Estimates, from a fitted model

Table. ML-estimated band gap E_g [electronvolts].
Ca₂V₃Se₅O₁₈: 2.56
Mg₃PN: 1.61
K₃BaCu₇Se₆: 1.33
CoBiP₀.₈As₀.₂O₅: 3.09
Cu₄TiSb₄: 0.47
BaGd₂Se₄ (#62): 2.23
GdFe₂O₄F: 2.16
OsSi₄ (#2): 0.57
K₂NbCuS₃.₇₆Se₀.₂₄: 2.65
LaCuS₀.₈Se₀.₂O: 2.94
In₈Fe₃TeSe₁₆: 1.20
Bi₃BO₆: 2.93
Ibam Tl2NiO2: 1.30
Tb₄Al₃SbS₁₂: 2.41
Ba₁.₈Sr₀.₂Ge: 0.56
Hg(LaSe₂)₂: 1.54
CaTi₂N₂O₂: 1.79
Cs₂Se₄W: 2.05
La0.68Ho0.32H3: 2.10
Cs₀.₉₉K₀.₀₁CeCdSe₃: 2.39
Co₃.₄Zn₀.₆Ta₂O₉: 2.90
Cu(ClO₃)₂: 3.32
Ho₀.₆Y₀.₄Ni₀.₉₂Sb: 0.13
Gd₁.₇Nd₀.₃Zr₂O₇: 4.93
In0.03Ga0.97N: 3.14
Cs₂Y₀.₀₅In₀.₉₅AgBr₆: 2.37
Al₀.₁Ga₀.₉P: 2.28
Tl₂Sn(BaSe₃)₂: 1.62
Ca0.91Sr0.09MnO3: 1.46
BaZrS₀.₅₈Se₂.₄₂: 1.37
Tm₀.₅Dy₀.₅VO₄: 3.60
Ca₃.₁₁Tb₀.₈₉Bi₃: 0.28